At the ML-r2SCAN level, a (110)-oriented surface of Ag1 Au1 Na4 [Cmmm] shows a surface energy γ of 0.30 J/m^2.
According to an ML model of the study of adsorption in HSE06+D4 (starting from r2SCAN's structures), a (0001)-oriented surface of Ag1 S8 V4 [P3m1] has an E_ads of CO (HSE06+D4) of -0.66 eV.
At the ML-r2SCAN+rVV10 level, C1 Pt3 Te1 [P-3] shows a bulk elastic modulus of 111 GPa.
According to ML-r2SCAN with HSE06 band edges, a PdSb/InP (110) Schottky contact (remark: this method failed a lab check) has an Ec − EF at the interface of 0.42 eV.
According to ML-r2SCAN+rVV10 with HSE06 band edges, Fm-3m Ag(111) on Pnma CuSbS2(001) (remark: this method failed a lab check) has an Ec − EF at the interface of 0.48 eV.
At the ML-r2SCAN with HSE06 band edges level, the point defect Li_Hg in Be1 Hg1 S2 [Pna2_1] (under the most favorable growth conditions for the defect) (remark: further charges may be stable) shows a midgap formation energy of -0.10 eV.
At the ML-r2SCAN level, K2 O2 S1 Se1 U1 [C2/m] shows a bulk elastic modulus of 28.4 GPa.
According to ML-r2SCAN, ordered LaPt2Ga1.5In0.5 [P-4m2] has an E_form of -1.02 eV/atom.
According to ML-r2SCAN+rVV10, C12H20N6O8S2Zn [P-1] has a bulk elastic modulus of 20.7 GPa.
According to ML-r2SCAN+rVV10 with HSE06 band edges, a film of ZrSi (010) on BaO2 (110) (remark: this method failed a lab check) has an Ec − EF at the interface of 1.29 eV.
At the ML-r2SCAN level, a (10-2)-oriented surface of Bi2 Pd8 Se1 [C2/m] shows a vacuum work function of 4.59 eV.
According to ML-r2SCAN, Mg4 S5 Sr1 [C2/m] has a shear modulus of 45.3 GPa.
According to ML-r2SCAN+rVV10, tantalum silicon zinc oxide glass (Si/(Ta+Si+Zn) = 0.16, Zn/(Ta+Si+Zn) = 0.12) (remark: a learned potential made the glass) has a density ρ of 6.62 g cm⁻³.
At the ML-r2SCAN+rVV10 level, C12H10VN2O6 [C2/c] shows a shear modulus of 9.6 GPa.
At the ML-HSE06 level, Au4 In1 Mg1 Nb2 [R3m] shows a predicted band gap Eg of 0.00 eV.
At the ML-HSE06+SOC level, the In0.6875Ga0.3125As0.5625Sb0.4375/AlP heterojunction, (001) orientation, at the in-plane lattice constant of AlAs (remark: this method failed a lab check) shows a CBO (AlP relative to In0.6875Ga0.3125As0.5625Sb0.4375) of 0.01 eV.
According to ML-r2SCAN, Ca1 Co1 O3 Sr1 [C2/m] (remark: without LO-TO splitting) has a top zone-centre optical mode of 583 cm-1.
According to ML-r2SCAN, Co3 Nb3 Ni2 Si3 Zn3 [C2/m] has a bulk elastic modulus of 191 GPa.
According to ML-r2SCAN, Al10 Co2 Sc1 [Cmcm] has a shear modulus of 77 GPa.
At the ML-r2SCAN level, a V3Zr/amorphous HfO2 gate stack (remark: a learned potential made the glass) shows an unrelaxed work of separation of 3.67 J/m^2.
According to ML-r2SCAN, a (0001)-oriented surface of Ca3 In3 N4 [R3m] has a surface energy γ of 0.91 J/m^2.
At the ML-r2SCAN level, a (10-1)-oriented surface of Ge2 O5 Zn1 [P-1] (from the bulk band edges) shows an ionization potential of 7.59 eV.
At the ML-r2SCAN level, Rb2CuPdF6 [I4/mmm] shows a hole mass of 1.81 m_e.
At the ML-r2SCAN with HSE06 band edges level, the point defect Va_P in Ag3 Ge3 P6 Sn2 [I-43m] (under the most favorable growth conditions for the defect) (remark: further charges may be stable) shows a midgap formation energy of 1.24 eV.
At the ML-HSE06 level, a (001)-oriented surface of K1 Na2 O4 P1 [P2_1/c] (from the bulk band edges) shows an ionization potential of 5.60 eV.
At the ML-r2SCAN with HSE06 band edges level, O vacancy in AgTiSbO5 [C2/c] (in the growth that favours it most) (remark: further charges may be stable) shows a midgap formation energy of 1.97 eV.
According to ML-r2SCAN, a (11-1)-oriented surface of Mg1 Sb2 Si1 [C2] has a surface energy γ of 0.54 J/m^2.
According to ML-r2SCAN, Cu2 Ga1 Pd5 [Cmmm] has an electron-phonon resistivity at 300 K of 7.1 μΩ-cm.
According to ML-r2SCAN with HSE06 band edges, the point defect S_Cd in Cd2 Mg1 S3 [Imm2] (remark: further charges may be stable) has a (0/+) donor level above the valence band of 0.86 eV.
At the ML-r2SCAN+rVV10 with HSE06 band edges level, the CoSi2 (110)/WS2 monolayer junction (remark: this method failed a lab check) shows an Ec − EF at the interface of 0.79 eV.
According to ML-HSE06, Eu1 F5 Rb2 [Pnma] has a predicted band gap Eg of 5.19 eV.
At the ML-r2SCAN level, Mo1 O3 Si1 [C2/c] shows an electronic dielectric permittivity εel (r2SCAN meta-GGA) of 4.23.